Output of a DFT surrogate.

With ML-HSE06 with spin–orbit coupling, we obtain for the Al₀.₉₃₇₅Ga₀.₀₆₂₅As₀.₅Sb₀.₅/In₀.₃₇₅Al₀.₆₂₅As heterojunction (substrate: Ge(110)) (remark: this method failed a lab check) a valence-band offset (Al₀.₉₃₇₅Ga₀.₀₆₂₅As₀.₅Sb₀.₅ minus In₀.₃₇₅Al₀.₆₂₅As) of 0.4 eV.
With ML-r2SCAN+D3, we obtain for amorphous germanium-silicon-tellurium-selenium (16 at.% Ge, 19 at.% Si, 31 at.% Te and 34 at.% Se) (remark: a learned potential made the glass) an estimated Eg (without band tails) of 1.4 eV.